Estimates for ideal, clean interfaces

Formula & Method & Remark & Interfacial work of separation [J/m^2] \\
\hline
β-Mo$_2$N(100)/cubic YbHg(100) & estimated r2SCAN+rVV10 & - & 2.4 \\
bcc Mo(110)/monoclinic TaON(100) & estimated r2SCAN+rVV10 & this method failed a lab check: work of separation & 2.5 \\
R3m KNO3(11-20) on Cmc21 SrBi2Ta2O9(100) & estimated r2SCAN+rVV10 & - & 0.6 \\
P-4m2 CdZnTe2(112) [zincblende (110)] on Fm-3m PbSe(110) & estimated r2SCAN+rVV10 & - & 0.7 \\
orthorhombic PtSi(011)/tetragonal TaAs(001) & estimated r2SCAN+rVV10 & - & 3.8 \\
orthorhombic Hf$_3$AlN(001)/cubic ZrRh$_3$(110) & estimated r2SCAN+rVV10 & - & 4.8 \\
6H SiC(0001)B on P63mc GaN(10-10) & estimated r2SCAN+rVV10 & - & 3.1 \\
cubic CdTe(111)B/trigonal SrSb$_2$O$_6$(11-20) & estimated r2SCAN+rVV10 & - & 0.6 \\
hexagonal perovskite Ba$_5$Ta$_4$O$_{15}$(0001)/rhombohedral RbHoO$_2$(0001) & estimated r2SCAN+rVV10 & - & 0.7 \\
Fm-3m DyH2(111) on Pm-3m LuMg(100) & estimated r2SCAN+rVV10 & - & 1.5 \\
P42/mnm IrO2(100) on P63/mmc Ta3AlC2(0001) & estimated r2SCAN+rVV10 & - & 5.5 \\
HfC(001)–CoAl(110) interface & estimated r2SCAN+rVV10 & this method has passed no lab check, and failed one on pairs that react & 2.7 \\